{"compound": "1L-PtS2 contacted by Td-MoTe2", "method": "ML-r2SCAN+rVV10", "unrelaxed work of separation [J/m²]": 0.29}
{"compound": "GeTeSe", "space_group": "I212121", "method": "ML-r2SCAN+rVV10", "bulk modulus [GPa]": 21.0}
{"compound": "Ba8Bi3AsSe2", "space_group": "P1", "method": "ML-r2SCAN", "shear modulus [GPa]": 14.8}
{"compound": "NiVS2", "space_group": "P42/mnm", "method": "ML-r2SCAN", "formation energy [eV per atom]": -0.81}
{"compound": "La2SnO6", "space_group": "P21/c", "system": "(1 0 -2) facet", "method": "ML-r2SCAN", "ionization energy [eV]": 5.76}
{"compound": "Rh2CuAl4", "space_group": "P4/mmm", "system": "neutral Rh vacancy, Rh-rich", "method": "ML-r2SCAN", "formation energy [eV]": 2.58}
{"compound": "MgGeO3 (magnesium metagermanate)", "space_group": "R-3", "system": "(0001) facet", "method": "ML-r2SCAN+rVV10", "ionization energy [eV]": 5.79}
{"compound": "crystalline Hf3BiN4 on a HfO2 substrate, interfacial oxygen 2 nm⁻²", "method": "ML-r2SCAN", "remark": "a learned potential made the glass; this method failed a lab check", "effective work function [eV]": 3.87}
{"compound": "In(101)/rhombohedral trifluoride-type AlF3(01−12) interface", "method": "ML-r2SCAN+rVV10", "remark": "this method failed a lab check", "work of separation [J/m²]": 0.26}
{"compound": "glassy Al0.49W0.39Zr0.12O2.145", "method": "ML-r2SCAN+rVV10", "remark": "a learned potential made the glass", "formation energy [eV/atom]": -2.76}
{"compound": "InAsTe", "space_group": "Pnma", "system": "neutral vacant Te site (VTe), Te-rich", "method": "ML-r2SCAN", "formation energy [eV]": 1.68}
{"compound": "BiIn4S8", "space_group": "Cm", "method": "ML-r2SCAN", "predicted band gap [eV]": 0.18}